Estimated by a model fitted to DFT

estimated HSE06 gives a nearest-neighbor F_N–Ni_Ga pair in alpha-GaN (remark: shallow levels aren't counted) a (−1/+1) CTL above the VBM of 3.08 eV.